Q: What does ML-HSE06 with spin-orbit coupling give for InSiTe (R-3m)?
A: The estimated band gap is 0.73 eV.

Task: estimate the ML-r2SCAN result for a SrVO₃ contact to Ge(111).
Answer: interface energy -0.10 J/m²

Q: What does ML-r2SCAN give for RbGaSe₃ (P2₁/c)?
A: The mean lattice thermal conductivity with one isotope of each element at 300 K by the Boltzmann equation in r2SCAN is 0.43 W/(m K).

Task: estimate the ML-HSE06 result for Sb_S in BaCa₄Au₂S₈ (I4/mmm) (remark: further charges may be stable).
Answer: transition level above valence band (0/-1) 1.34 eV

Task: estimate the ML-r2SCAN result for the a-SiO₂/a-HfO₂ interface with Sn–Dy oxide interlayer (cation ratio 75:25) (remark: a learned potential made the glass; this method failed a lab check; the HfO2 is largely crystalline).
Answer: threshold shift -0.101 V

Q: What does ML-r2SCAN with HSE06 band edges give for Zrᵢ in ordered Hf₀.₁₂₅Zr₀.₈₇₅O₂ (P1) (in the growth limit that most favours this defect) (remark: further charges may be stable)?
A: The formation energy with Fermi level in mid gap is 1.59 eV.

Task: estimate the ML-r2SCAN with HSE06's shift result for amorphous Al₂O₃–B₂O₃–Y₂O₃ (77 mol% Al₂O₃, 17 mol% B₂O₃, 6 mol% Y₂O₃) (remark: a learned potential made the glass; this method failed a lab check).
Answer: estimated Tauc gap 6.04 eV

Q: What does ML-r2SCAN+rVV10 give for amorphous Hf61Ti18La14Ba7 oxide (remark: a learned potential made the glass)?
A: The Young's modulus is 116 GPa.

Task: estimate the ML-r2SCAN result for a (001)-oriented surface of La₃TlMo₂O₁₂ (Pbca) (from the bulk band edges).
Answer: ionization energy 7.14 eV

Q: What does an ML model of the study of a defect (r2SCAN, against HSE06's band edges) give for interstitial Zn in Ba2CaO3 (P-3m1) (remark: further charges may be stable)?
A: The defect's formation energy in mid-gap, under the growth that favours it is 0.01 eV.

Q: What does ML-r2SCAN+rVV10 with HSE06 band edges give for tetragonal GeO₂(110) covered by Ti₂AlN(0001), fit 2 (remark: this method failed a lab check)?
A: The electron barrier is 0.03 eV.

Q: What does ML-r2SCAN give for an Y₅Ge₃ contact to SiGe(100)?
A: The interface energy is 0.19 J/m².

Task: estimate the ML-HSE06 result for Rb₂Pb₂Te₃ (C2/c).
Answer: estimated band gap 1.38 eV

Q: What does ML-HSE06 + SOC give for the AlₓGa₁₋ₓAs (x = 0.1875)–In₀.₉₃₇₅Ga₀.₀₆₂₅As₀.₃₇₅P₀.₆₂₅ heterointerface, strained to GaAs (001) (remark: this method failed a lab check)?
A: The hole barrier from the first layer into the second is -0.07 eV.

Task: estimate the ML-HSE06 result for Gd₂Te₄O₁₁ (C2/c).
Answer: estimated band gap 4.62 eV

Q: What does ML-r2SCAN give for NbAlVGaMo₂O₁₄ (C2/m)?
A: The static dielectric constant is 13.8.